a P4/mmm Sr2Nb5O9(001)/P3221 SiO2(10-10) Schottky contact was studied in ML-r2SCAN+rVV10 with HSE06 band edges (remark: this method failed a lab check), where its n-type Schottky barrier height equals 2.76 eV.
Fm-3m Cu(110) on I-4 InPS4(100) was studied in ML-r2SCAN+rVV10 with HSE06 band edges (remark: this method failed a lab check), where its n-type Schottky barrier height equals 1.74 eV.
Fm-3m Au(111) on P-62m CaAgP(10-10) was studied in ML-r2SCAN+rVV10 with HSE06 band edges (remark: this method failed a lab check), where its n-type Schottky barrier height equals 0.18 eV.
Within ML-r2SCAN+rVV10 with HSE06 band edges, a Pnnm NiSb2(110)/I-42d ZnGeAs2(110) Schottky contact (remark: this method failed a lab check) is found to have an n-type Schottky barrier height of 0.68 eV.
a Cmcm SrSn(010)/P-3m1 La2O3(0001) Schottky contact, coincidence cell 3 was studied in ML-r2SCAN+rVV10 with HSE06 band edges (remark: this method failed a lab check), where its n-type Schottky barrier height equals 0.99 eV.
Fm-3m Cu(100) on Ibam Ba2ZnAs2(010) was studied in ML-r2SCAN+rVV10 with HSE06 band edges (remark: this method failed a lab check), where its n-type Schottky barrier height equals 0.22 eV.
a Pm-3m FeCo(110)/Pnma CaSc2O4(001) Schottky contact was studied in ML-r2SCAN+rVV10 with HSE06 band edges (remark: this method failed a lab check), where its n-type Schottky barrier height equals 1.67 eV.
a P6/mmm TaB2(10-12)/P-31m CdAs2O6(10-10) Schottky contact was studied in ML-r2SCAN+rVV10 with HSE06 band edges (remark: this method failed a lab check), where its n-type Schottky barrier height equals 0.29 eV.
Within ML-r2SCAN+rVV10 with HSE06 band edges, a Pm-3m MgPd(110)/Pnma CaSc2O4(100) Schottky contact (remark: this method failed a lab check) is found to have an n-type Schottky barrier height of 1.98 eV.
a P63/mmc Ti2AlC(0001)/I-42d CuAlS2(110) Schottky contact was studied in ML-r2SCAN+rVV10 with HSE06 band edges (remark: this method failed a lab check), where its n-type Schottky barrier height equals 1.00 eV.
I4/mmm In(101) on R-3m NaHoS2(10-14) was studied in ML-r2SCAN+rVV10 with HSE06 band edges (remark: this method failed a lab check; 4f levels left out), where its n-type Schottky barrier height equals 0.81 eV.
a P4/mmm MnGa(001)/R3m BaTiO3(11-20) Schottky contact was studied in ML-r2SCAN+rVV10 with HSE06 band edges (remark: this method failed a lab check), where its n-type Schottky barrier height equals 0.22 eV.
Within ML-r2SCAN+rVV10 with HSE06 band edges, an I41md NbP(001)/Ia-3 Ho2O3(110) Schottky contact (remark: this method failed a lab check; 4f levels left out) is found to have an n-type Schottky barrier height of 1.38 eV.
a P63/mcm Ti5Si3(10-11)/P21/m ZrSe3(001) Schottky contact was studied in ML-r2SCAN+rVV10 with HSE06 band edges (remark: this method failed a lab check), where its n-type Schottky barrier height equals 0.01 eV.
a Fm-3m YSb(100)/I-42d AgGaS2(101) Schottky contact was studied in ML-r2SCAN+rVV10 with HSE06 band edges (remark: this method failed a lab check), where its n-type Schottky barrier height equals 0.82 eV.
Within ML-r2SCAN+rVV10 with HSE06 band edges, Im-3m Ta(111) on I-42d AgAlTe2(101) (remark: this method failed a lab check) is found to have an n-type Schottky barrier height of 0.94 eV.
Within ML-r2SCAN+rVV10 with HSE06 band edges, a P6/mmm AlB2(0001)/F-43m GaN(110) Schottky contact (remark: this method failed a lab check) is found to have an n-type Schottky barrier height of 0.52 eV.
Within ML-r2SCAN+rVV10 with HSE06 band edges, an I4/mcm Hf2Si(101)/P-1 CaGe2O5(100) Schottky contact (remark: this method failed a lab check) is found to have an n-type Schottky barrier height of 0.73 eV.
Within ML-r2SCAN+rVV10 with HSE06 band edges, a Pnma SrNbO3(100)/Fmmm Rb2P3(011) Schottky contact (remark: this method failed a lab check) is found to have an n-type Schottky barrier height of 0.32 eV.
a Pnma PtSi(101)/R-3c LaAlO3(11-20) Schottky contact was studied in ML-r2SCAN+rVV10 with HSE06 band edges (remark: this method failed a lab check), where its n-type Schottky barrier height equals 1.68 eV.
Within ML-r2SCAN+rVV10 with HSE06 band edges, Fm-3m Pt(111) on P213 RuSi(100) (remark: this method failed a lab check) is found to have an n-type Schottky barrier height of 0.42 eV.
Within ML-r2SCAN+rVV10 with HSE06 band edges, an Im-3m Na(100)/Cmcm Sr3Sn2O7(001) Schottky contact (remark: this method failed a lab check) is found to have an n-type Schottky barrier height of 0.16 eV.
a Fm-3m PaN(111)/P21/m V2O5(001) Schottky contact was studied in ML-r2SCAN+rVV10 with HSE06 band edges (remark: this method failed a lab check), where its n-type Schottky barrier height equals 0.22 eV.
a P63/mmc Be(10-10)/Pnma Sr2Ge(001) Schottky contact was studied in ML-r2SCAN+rVV10 with HSE06 band edges (remark: this method failed a lab check), where its n-type Schottky barrier height equals 0.55 eV.